Machine-learning estimates, not calculations

{"compound": "MgAg (110) [Pm-3m]/BeSe (110) [F-43m]", "method": "surrogate r²SCAN+rVV10", "remark": "this method failed a lab check: work of separation", "work of separation [J/m²]": 0.5}
{"compound": "In (101) [I4/mmm]/Sr2TiO4 (110) [I4/mmm]", "method": "surrogate r²SCAN+rVV10", "remark": "this method failed a lab check: work of separation", "work of separation [J/m²]": 0.6}
{"compound": "Fd-3m HfMo2(100) on Fm-3m AgCl(100)", "method": "surrogate r²SCAN+rVV10", "remark": "this method failed a lab check: work of separation", "work of separation [J/m²]": 2.9}
{"compound": "Cmcm BaZnOS(010) on P-4m2 InGaAs2(100) [zincblende (110)]", "method": "surrogate r²SCAN+rVV10", "work of separation [J/m²]": 0.4}
{"compound": "Pr2O2Te (101) [I4/mmm]/PbI2 (0001) [P6_3mc] [4H polytype]", "method": "surrogate r²SCAN+rVV10", "work of separation [J/m²]": 0.2}
{"compound": "LaPd3 (100) [Pm-3m]/Ni3B (010) [Pnma]", "method": "surrogate r²SCAN+rVV10", "work of separation [J/m²]": 3.4}
{"compound": "Mo (110) in contact with Ca-terminated CaSnO3 (010) (orthorhombic perovskite structure)", "method": "surrogate r²SCAN+rVV10", "remark": "this method failed a lab check: a work of adhesion's change between two substrates", "work of separation [J/m²]": 1.5}
{"compound": "LaRh2 (100) [Fd-3m]/La2Si2O7 (011) [P2_1/c]", "method": "surrogate r²SCAN+rVV10", "remark": "this method failed a lab check: work of separation", "work of separation [J/m²]": 2}
{"compound": "P42/mnm MgH2(110) on R-3m NaInSe2(01-12)", "method": "surrogate r²SCAN+rVV10", "work of separation [J/m²]": 0.4}
{"compound": "Bi2Ir2O7 (100) [Fd-3m]/ZrO2 (100) [P4_2/nmc]", "method": "surrogate r²SCAN+rVV10", "remark": "this method failed a lab check: work of separation", "work of separation [J/m²]": 1.6}
{"compound": "NdB6 (111) [Pm-3m]/Bi2Te2Se (0001) [R-3m]", "method": "surrogate r²SCAN+rVV10", "remark": "this method failed a lab check: work of separation", "work of separation [J/m²]": 0.4}
{"compound": "Cu2CdSnTe4 (101) [I-42m]/MgV2O6 (001) [C2/m]", "method": "surrogate r²SCAN+rVV10", "work of separation [J/m²]": 0.2}
{"compound": "ScRh3 (110) [Pm-3m]/In (110) [I4/mmm]", "method": "surrogate r²SCAN+rVV10", "work of separation [J/m²]": 3.3}
{"compound": "Pm-3n Nb3Au(100) on P63/mmc Lu(0001)", "method": "surrogate r²SCAN+rVV10", "work of separation [J/m²]": 3.5}
{"compound": "ScB12 (111) [Fm-3m]/Ge2ON2 (010) [Cmc2_1]", "method": "surrogate r²SCAN+rVV10", "remark": "this method failed a lab check: work of separation", "work of separation [J/m²]": 3.5}
{"compound": "Fm-3m Pb(110) on Fddd TiSi2(010)", "method": "surrogate r²SCAN+rVV10", "work of separation [J/m²]": 1.5}